Estimates, from a fitted model

Columns: ML-estimated enthalpy of formation [eV atom⁻¹]; ML-estimated Debye temperature Θ_D [K]; ML-estimated shear modulus [GPa]; ML-estimated volume per atom [Å³]
NSb2: 0.22 242 30 21.6
K3SiF7: -3.33 313 15 15.00
Li6Ca3Cu3TeO12: -2.08 517 56 10.43
Cs2MnO2: -1.65 178 13 23.4
Ba3P: -0.69 105 5.0 51.0
PtCr7 (#225): 0.00 488 100 12.55
TiCuO3: -2.30 451 51 10.98
SePF3: -2.02 164 5.2 19.49
CeSi3: -0.54 413 61 18.33
Ti0.64Sn0.36O2: -2.79 677 110 10.94
K4P2O7 (tetrapotassium diphosphate): -2.57 333 16 16.47
V4N6O: -0.95 579 80 10.40
Rb2SCl6: -1.18 177 8 27.2
Nd0.0754Ti0.6786Zr0.274Al0.972 (P4/mmm): -0.45 465 65 17.84
La10PrGe16C4: -0.69 286 39 22.3
CaTcH4I6O2: -0.93 137 6.6 25.9
MgAs: -0.59 323 31 21.7
LiGaBr4 (lithium tetrabromogallate): -1.32 154 7.4 29.5
N0.53NbO0.53: -1.68 474 140 11.56
LiTcO4 (lithium pertechnetate): -1.70 304 16 13.33
Ba0.85Ir3.84Si0.16In12: -0.33 215 41 22.7
LuBr3 (lutetium tribromide): -2.12 136 9 33.2
RbFeBr4: -1.17 121 5.2 33.9
SmOF (samarium oxide fluoride): -4.18 395 65 14.15